Learned estimates of DFT results for materials that may not exist.

When monoclinic SrCa₃Mg₃O₇ in #8 is calculated with ML-HSE06, the electronic part of the relative permittivity (ε_el) is 3.28.
When glassy ZrSiN (atomic ratio Zr:Si:N = 47:22:31) is calculated with ML-r²SCAN (remark: a learned potential made the glass), the energy of formation is -1.13 eV per atom.